Crystal & Symmetry & Method & High-frequency dielectric constant \\
\hline
nitrosonium hexafluorophosphate & No. 1 & ML-r2SCAN and r2SCAN+rVV10 & 2.13 \\